Formula, Space group, Theory, Remark, Result
AgIn3Sb2O2, P-4m2, ML-HSEsol, without LO-TO splitting, top optical phonon 406 cm⁻¹
trigonal AgYS2, P-3m1, ML-HSE06 hybrid DFT, -, electronic permittivity 6.54